{"compound": "RbHf₂AgS₆ (rubidium hafnium silver sulfide)", "space_group": "P4/nmm", "method": "ML-r2SCAN+rVV10", "widest phonon gap [cm-1]": 34}
{"compound": "Cu₂NiSiS₄", "space_group": "Imm2", "method": "ML-r2SCAN meta-GGA", "widest phonon gap [cm-1]": 78}